Estimates for ideal, clean interfaces

We ran ML-estimated r²SCAN+rVV10 on Co2Al9(001) deposited on PbSe(100) (remark: this method failed a lab check: work of separation) and found that its work of separation per unit area is 1.17 J/m².
When P42/mnm IrO2(100) on P6/mmm ScB2(10-11) is calculated with ML-estimated r²SCAN+rVV10, the work of separation per unit area is 4.56 J/m².
We ran ML-estimated r²SCAN+rVV10 on Fm-3m Pt(110) on P63/mmc MoSe2(0001) (remark: this method failed a lab check: work of separation) and found that its work of separation per unit area is 1.61 J/m².
We ran ML-estimated r²SCAN+rVV10 on PdCu3(100) deposited on PbSb2O6(10-12) (remark: this method failed a lab check: work of separation) and found that its work of separation per unit area is 1.81 J/m².